Surrogate-model predictions

{"formula": "LaTe(100) [Fm-3m]/WB(112) [I41/amd] junction", "xc": "estimated r2SCAN+rVV10", "W_sep [J m⁻²]": 2}
{"formula": "I4/mmm OsAl2(110) on F-43m GaAs(110)", "xc": "estimated r2SCAN+rVV10", "W_sep [J m⁻²]": 1.7}
{"formula": "Ni3Sn4(20-1) [C2/m]/PbI2(0001) [P63mc] junction", "xc": "estimated r2SCAN+rVV10", "remark": "this method failed a lab check: work of separation", "W_sep [J m⁻²]": 0.3}
{"formula": "Au(111) in contact with rutile-type GeO2(101)", "xc": "estimated r2SCAN+rVV10", "remark": "this method failed a lab check: a work of adhesion's change between two substrates", "W_sep [J m⁻²]": 0.8}
{"formula": "P-3m1 NiTe2(0001) on P63/mmc Cr2AlC(0001)", "xc": "estimated r2SCAN+rVV10", "W_sep [J m⁻²]": 2.7}
{"formula": "Ca(001) in contact with MoO2(100)", "xc": "estimated r2SCAN+rVV10", "remark": "this method has passed no lab check, and failed one on pairs that react", "W_sep [J m⁻²]": 2.4}
{"formula": "FePt(101) [P4/mmm]/CoGa(111) [Pm-3m] junction", "xc": "estimated r2SCAN+rVV10", "W_sep [J m⁻²]": 3.7}
{"formula": "Pnma Pt2Ge3(100) on P3121 BiPO4(10-10)", "xc": "estimated r2SCAN+rVV10", "remark": "this method failed a lab check: work of separation", "W_sep [J m⁻²]": 1.1}
{"formula": "Y2C(10-14) [R-3m]/HgIn(01-12) [R-3m] junction", "xc": "estimated r2SCAN+rVV10", "W_sep [J m⁻²]": 1.8}
{"formula": "Cmcm ZrGe2(010) on F-43m GaP(111)B", "xc": "estimated r2SCAN+rVV10", "remark": "this method failed a lab check: work of separation", "W_sep [J m⁻²]": 1.9}
{"formula": "YSi2(001) [I41/amd]/TbZn(100) [Pm-3m] junction", "xc": "estimated r2SCAN+rVV10", "W_sep [J m⁻²]": 2.8}
{"formula": "NiAl(110) [Pm-3m]/Hf5Al3N(0001) [P63/mcm] junction", "xc": "estimated r2SCAN+rVV10", "W_sep [J m⁻²]": 3.2}
{"formula": "Ti3AlC(110) [Pm-3m]/Nb3Ge(110) [Pm-3n] junction", "xc": "estimated r2SCAN+rVV10", "W_sep [J m⁻²]": 5.3}
{"formula": "Be(0001) [P63/mmc]/Rb2O(100) [Fm-3m] junction", "xc": "estimated r2SCAN+rVV10", "remark": "this method failed a lab check: work of separation", "W_sep [J m⁻²]": 0.6}
{"formula": "Pd16S7(110) [I-43m]/C(110) [Fd-3m] junction", "xc": "estimated r2SCAN+rVV10", "remark": "this method failed a lab check: work of separation", "W_sep [J m⁻²]": 3.4}
{"formula": "P6/mmm FeSn(10-10) on Pnma PtGe(101)", "xc": "estimated r2SCAN+rVV10", "W_sep [J m⁻²]": 1.9}
{"formula": "Mg(0001) in contact with WSi2(001)", "xc": "estimated r2SCAN+rVV10", "remark": "this method has passed no lab check, and failed one on pairs that react", "W_sep [J m⁻²]": 2.1}
{"formula": "Hf3Te2(001) [I4/mmm]/CaCrO4(101) [I41/amd] junction", "xc": "estimated r2SCAN+rVV10", "remark": "this method failed a lab check: work of separation", "W_sep [J m⁻²]": 0.3}
{"formula": "YZn(110) [Pm-3m]/Ir3Ge7(110) [Im-3m] junction", "xc": "estimated r2SCAN+rVV10", "W_sep [J m⁻²]": 2.9}
{"formula": "LaSn3(100) [Pm-3m]/AuSn4(010) [Ccce] junction", "xc": "estimated r2SCAN+rVV10", "W_sep [J m⁻²]": 1.5}
{"formula": "Cc Ga2Se3(010) on P31c Si3N4(10-10)", "xc": "estimated r2SCAN+rVV10", "W_sep [J m⁻²]": 1.7}
{"formula": "MoSi2(110) [I4/mmm]/ThIr5(11-21) [P6/mmm] junction", "xc": "estimated r2SCAN+rVV10", "W_sep [J m⁻²]": 4.3}
{"formula": "Pm-3m ScRh3(100) on Fm-3m CaS(100)", "xc": "estimated r2SCAN+rVV10", "remark": "this method failed a lab check: work of separation", "W_sep [J m⁻²]": 1.9}
{"formula": "Im-3m W(110) on Pm-3m VRh3(100)", "xc": "estimated r2SCAN+rVV10", "W_sep [J m⁻²]": 6.4}